Machine-learning estimates, not calculations

{"formula": "HfO2", "sg": "Pca21", "case": "Na on Hf's site next to interstitial F", "xc": "ML-estimated HSE06", "binding energy (positive if they attract) (Na_Hf(-1) + F_i(0) → Na_Hf–F_i(-1)) [eV]": 1.62}
{"formula": "elemental silicon-I", "case": "O_i–Fe_i complex", "xc": "ML-predicted HSE06", "binding energy (positive if they attract) (between neutral defects) [eV]": 0.43}